Machine-learning estimates, not calculations

Calculations on substitutional Bi on the C sublattice diffusing with a C vacancy carrying total charge -1 in SiC (P63mc) (4H) with ML-r2SCAN yield a kinetic barrier to long-range diffusion of 5.43 eV.